These calculated values have been blurred a little, so none is exact

approximate r2SCAN meta-GGA predicts that La migration by the vacancy mechanism in BAs (F-43m) (zinc-blende, on B's site, paired with a vacancy of B, charge -3) has an energy barrier for three-dimensional migration of 3.04 eV.
approximate r2SCAN meta-GGA predicts that Zr-vacancy-assisted migration of Zr-site Sc in monoclinic zirconium(IV) oxide (charge state -5) (remark: The guest and the vacancy have formal charges of one sign, so they may repel, and be kept together only by the definition) has a migration energy along [0 0 1] of 2.19 eV.
approximate HSE06 hybrid DFT predicts that interstitial Co diffusion in hexagonal lanthanum sesquioxide (charge state +1, unpaired electrons: 2) has an E_mig within the (0 0 1) plane of 0.97 eV.
approximate r2SCAN meta-GGA predicts that C migration by the vacancy mechanism in Si2N2O (Cmc21) (orthorhombic, on N's site, paired with a vacancy of N, charge 0) has a migration energy along [0 0 1] of 5.16 eV.
approximate r2SCAN meta-GGA gives interstitial Ga diffusion in zinc-blende ZnTe (charge state +1) an energy barrier for three-dimensional migration of 1.62 eV.
approximate r2SCAN meta-GGA predicts that O-vacancy-assisted migration of O-site C in zircon-type hafnium(IV) silicate (charge state -2) (remark: At the highest saddle the closed shell isn't the lowest electronic state) has a migration energy along [0 1 0] of 4.43 eV.
approximate r2SCAN meta-GGA predicts that O-vacancy-assisted migration of O-site S in β-gallium sesquioxide (charge state 0) has a migration energy along [0 1 0] of 3.67 eV.
approximate HSE06 hybrid DFT gives Zn migration by the interstitial mechanism in Sc2O3 (Ia-3) (bixbyite, charge +2) an energy barrier for three-dimensional migration of 1.01 eV.
approximate r2SCAN meta-GGA gives interstitial S diffusion in rutile germanium(IV) oxide (charge state 0) a migration energy along [0 0 1] of 1.25 eV.
approximate r2SCAN meta-GGA predicts that interstitial Au diffusion in tetragonal strontium titanium trioxide (charge state +3) (remark: r2SCAN's barrier changed by -0.31 eV from the smaller supercell to the larger, so it may not be converged in the cell's size) has an energy barrier for three-dimensional migration of 2.72 eV.
approximate HSE06 hybrid DFT predicts that Pt migration by the interstitial mechanism in Al2O3 (R-3c) (corundum, charge 0) (remark: r2SCAN's barrier changed by +0.32 eV from the smaller supercell to the larger, so it may not be converged in the cell's size) has an energy barrier for three-dimensional migration of 1.09 eV.
approximate HSE06 hybrid DFT gives interstitial B diffusion in zinc-blende gallium monoarsenide (charge state -1) an energy barrier for three-dimensional migration of 1.64 eV.